Compound; Symmetry; Case; Functional; Remark; Result
Ca6N2Te3; R-3c; N on Ca's site; ML-HSE06; further charges may be stable; (+/0) CTL above the VBM 0.89 eV
Pm-3m SmRh (110)/Pnma TlF₃ (010) interface; -; -; ML-r2SCAN+rVV10; this method failed a lab check; interface separation energy 4.63 J/m^2
BaPt₂GeAs; P4/nmm; -; ML-HSE06; -; estimated energy gap 0.00 eV
Zn(AsF₆)F; Imma; Zn vacancy diffusion, ion charge: 2, path: the easiest; ML-r2SCAN on a learned potential's paths; -; activation barrier for hopping 1.11 eV
In₈AsP₇; Pm; In on the As site, under the most favorable growth conditions for the defect; ML-r2SCAN with HSE06 band edges; further charges may be stable; defect formation energy E^f for a mid-gap Fermi level 1.87 eV
ScAgZn (10-11) surface; P6₃/mmc; -; ML-r2SCAN; -; surface energy γ 1.27 J/m^2
Mg₃CdSn₄O₁₂; R3c; -; ML-HSE06; -; estimated energy gap 3.58 eV
melt-quenched amorphous La₂₄.₃Sc₁₅.₆Y₁.₂O₅₂.₉N₅.₉; -; -; ML-r2SCAN; a learned potential made the glass; ΔEf -3.14 eV per atom
LaMg11Ag; C2/m; -; ML-r2SCAN; -; plasma energy 4.01 eV
Y6SbGe2Se3; C2/m; -; ML-r2SCAN; -; plasma energy 3.11 eV
VCl2; P-3m1; (0001) surface; ML-r2SCAN+rVV10; -; ionization energy 5.51 eV
melt-quenched amorphous germanium-tellurium-selenium (11 at.% Ge, 4 at.% Te and 85 at.% Se); -; -; ML-r2SCAN+rVV10; a learned potential made the glass; elastic modulus 12.4 GPa
CoMn₃Sn₂(AsO₄)₆; P1; -; ML-r2SCAN+U; -; electron band mass 2.62 mₑ
interface between TaNi₃ and Si (111); -; -; ML-r2SCAN; -; interfacial energy σ 0.04 J/m^2
NaNbO₃/KTa₀.₂₅Sb₀.₇₅O₃ on SrTiO₃(001); -; -; an ML model of a dielectric-dependent hybrid with spin–orbit coupling; this method failed a lab check; conduction band discontinuity ΔEc (positive if higher in KTa₀.₂₅Sb₀.₇₅O₃) -0.35 eV
RaSc₂Os; R-3m; -; ML-r2SCAN; -; plasma energy 2.52 eV
iridium monoboride (01-12) surface; R-3m; -; ML-r2SCAN+D4; -; electron work function 5.26 eV
Mg₂CdSe₃; Cc; H interstitial defect, under the most favorable growth conditions for the defect; ML-r2SCAN+rVV10 with HSE06 band edges; further charges may be stable; defect formation energy E^f for a mid-gap Fermi level 1.83 eV
amorphous SiO2/HfO2 with an oxide layer of 75% Lu and 25% La; -; -; ML-r2SCAN; "a learned potential made the glass; this method failed a lab check; the HfO2 is largely crystalline"; Vth change -0.348 V
I-42d ZnSnAs₂ (101) deposited on F-43m BP (111)B; -; -; ML-r2SCAN+rVV10 with HSE06 band edges; -; valence band discontinuity ΔEv (positive if higher in ZnSnAs₂) 0.30 eV
orthorhombic perovskite barium titanium oxide; -; H interstitial defect; an ML model of the study of a defect (r2SCAN, against HSE06's band edges); further charges may be stable; defect formation energy E_f (EF at midgap, most favorable chemical potentials) 0.50 eV
Gd₂CrO₆; C2/c; -; ML-r2SCAN; -; estimated energy gap 1.88 eV
melt-quenched amorphous Sr₃₂.₃Al₁₁.₆Na₄.₃O₅₁.₈; -; -; ML-r2SCAN+rVV10; a learned potential made the glass; energy of formation -3.04 eV per atom
CaSc2SnSe7; P-1; -; ML-HSE06; -; ε∞ 8.5
ScAuSe (100) surface; C2/m; -; ML-RPBE; -; E_ads(H) from RPBE 0.40 eV
PrScN₂; C222; -; ML-r2SCAN; 4f levels left out; estimated energy gap 0.55 eV
Na₃MnNp₂Te₆ (40-1) surface; C2/m; -; ML-r2SCAN+rVV10; -; surface energy γ 0.48 J/m^2
YS on diamond(110); -; -; ML-r2SCAN with HSE06 band edges; this method failed a lab check; Schottky barrier Φn 4.17 eV
melt-quenched amorphous tin-boron-hydrogen (67 at.% Sn, 17 at.% B and 16 at.% H, 2.588 g/cm3); -; -; ML-r2SCAN+rVV10; a learned potential made the glass; energy of formation 0.32 eV per atom
melt-quenched amorphous Zn₃₂.₇In₇.₃Ge₅.₅O₅₄.₅; -; -; ML-r2SCAN+rVV10; a learned potential made the glass; energy of formation -1.63 eV per atom
Ca₂Au₅Sn₄; C2/m; -; ML-r2SCAN; -; ΔEf -0.43 eV per atom
GdCo₂GeN (130) surface; Cmcm; -; ML-r2SCAN; -; electron work function 3.83 eV